Machine-learned estimates follow: all values approximate what the named method would give, and none is a calculation or measurement. Some random noise has been added.

Applied to substitutional Cu on the W site in the first coordination shell of one H atom in place of a host S atom in monolayer WS2, ML-HSE06 gives the neutral-state binding energy as 1.70 eV.
Method: ML-HSE06; property: pair binding energy (energy of the isolated neutral defects minus that of the neutral pair); structure: Fe at an interstitial site in the first coordination shell of the As-on-C substitution in 4H-SiC; value: 0.3 eV.
Note on the 1NN complex of the Mn-on-Ga substitution with substitutional P on the In site in crystalline InGaZnO4, with Ga and Zn ordered in rows: pairing energy (isolated neutral defects minus neutral pair, positive if bound) with ML-HSE06 is about 0.4 eV.
With ML-HSE06, the defect-pair binding energy (all species neutral, positive for attraction) for a complex of the Hf_La substitutional defect and Br on the O sublattice at nearest-neighbour separation in La2O3 is 0.8 eV.
Note on HfZrO4 (Pc) with the Sc-on-Hf substitution sitting right next to the Au interstitial: binding energy (separated minus paired, all defects neutral) with ML-HSE06 is 1.70 eV.
Evaluating the segregation energy per dopant atom for Al substituting for Si at the interface of SiGe(001) with an overlayer of Er5Si3 (remark: an idealized interface) with ML-r2SCAN gives about -1.1 eV.
In the ML-HSE06 description of Co at an interstitial site directly beside a single S interstitial in SrTiO3 (I4/mcm), the pair binding energy (energy of the isolated neutral defects minus that of the neutral pair) is about 2.4 eV.
ML-HSE06 binding energy (separated minus paired, all defects neutral) for C substituting for Se adjacent to a single Na interstitial in zinc-blende ZnSe: 2.8 eV.
Using ML-r2SCAN, we find that the relaxed separation work (lower of the values for leaving the impurity on the film or on the substrate) for Pb(111) on rhombohedral trifluoride-type AlF3(01-12) with B at an areal density of 8.3 nm^-2 where the two meet (remark: not checked against measurements) is 0.01 J/m2.
At the ML-r2SCAN level, the segregation energy (final minus initial energy as the dopant leaves the semiconductor interior for the best interface site) for one vanadium atom in an interstitial position at the Cr/Si(111) interface (remark: an idealized interface) is -2.93 eV.
Question: For a defect pair in GeO2 (P3121) with substitutional Se on the O site next to a single Li interstitial, what is the neutral-pair binding energy (positive when the pair is more stable than its separate neutral parts) in ML-HSE06? Answer: about -0.7 eV.
The interfacial segregation energy that ML-r2SCAN assigns to Sn at a site normally held by Ge at the interface between Nb5Si3 and Ge(111) (remark: an idealized interface) is about -0.49 eV.
The ML-HSE06 number for the defect-defect binding energy of the first-neighbour pair formed by one Al atom in place of a host W atom and one Fe atom in place of a host W atom in WSe2 (P63/mmc) (remark: all defects neutral) is about 1.04 eV.
The table lists the ML-r2SCAN segregation energy per dopant atom for the Ga-on-Ge substitution at the Ni2Si/Ge(110) interface (remark: an idealized interface) as about -0.6 eV.
With ML-r2SCAN, the dopant segregation energy (best interface site relative to the semiconductor interior, negative if the interface is preferred) for an interface between TiSb and Si(001) containing a single C atom replacing Si (remark: an idealized interface) is about -0.83 eV.
